All results below come from a machine-learned surrogate that estimates what the named method would give; none is a calculation or measurement. Some random noise has been added.

Q: What is the ML-estimated r2SCAN meta-GGA interfacial segregation energy for the As_Si substitutional defect in the interfacial region of YPt2/silicon(110) (remark: an idealized interface)? A: -1.16 eV.
ML-estimated r2SCAN+rVV10 | tungsten(110) deposited over S at a coverage of 0.83 ML on lanthanum scandate (100) (remark: this method failed a lab check: a work of adhesion's change between two substrates) | interfacial work of separation (both surfaces relaxed, impurity retained by the one that binds it more strongly) | 0.5 J m⁻²
As for the yttrium/silicon(111) heterointerface hosting one Ag atom in an interstitial position (remark: an idealized interface), the interfacial segregation energy with ML-estimated r2SCAN meta-GGA comes out at about -3.2 eV.
Estimated association energy (isolated defects minus complex) for neutral defects for the complex formed by Bi on the Te site and an interstitial vanadium atom in ZnTe (No. 216) (ML-estimated HSE06 hybrid DFT): 2.66 eV.
Within ML-estimated HSE06 hybrid DFT, the binding energy (positive = bound) for neutral pair from neutral constituents for the (P_Ge + S_Ge) complex in zinc-blende SiGe (chemically ordered alloy) comes to 0.37 eV.
The value we adopt for the ML-estimated r2SCAN meta-GGA relaxed separation energy per unit area of rhenium(0001) deposited over 0.60 ML of Al on titanium carbide (110) (remark: not checked against measurements) is 3.3 J m⁻².
The ML-estimated r2SCAN meta-GGA functional places the segregation energy (minimum dopant energy over interface sites minus its energy within the semiconductor) for Ag at an interstitial site at the boundary between silicon(001) and a film of a-Zr0.6Tm0.4O1.54N0.17 (remark: an idealized interface; a learned potential made the glass) at -3.0 eV.
